{"formula": "C8H5NO8U", "sg": "C2/c, No. 15", "xc": "ML-r2SCAN+rVV10", "formation enthalpy with spin-orbit coupling [eV per atom]": -1.09}
{"formula": "Na2Sb4O11", "sg": "C2/m, No. 12", "case": "at 300 K", "xc": "ML-r2SCAN meta-GGA", "Cv-weighted anharmonic phonon linewidth as % of frequency": 4.55}
{"formula": "Cs12PdPt2O12", "sg": "Pbam, No. 55", "xc": "ML-r2SCAN shifted to the HSE06 gap", "n∞": 1.97}
{"formula": "Zn5Ga4Al2", "sg": "C2/m, No. 12", "xc": "ML-r2SCAN meta-GGA", "CIE 1976 lightness": 93.0}